Predictions of a model fitted to DFT for possibly hypothetical materials (not simulated directly):

We ran ML-r2SCAN with hybrid band edges on an a-Lu0.7Si0.3O1.65/InGaAs2 stack (remark: a learned potential made the glass; this method failed a lab check) and found that its CBO (Lu0.7Si0.3O1.65 relative to InGaAs2) is 3.2 eV.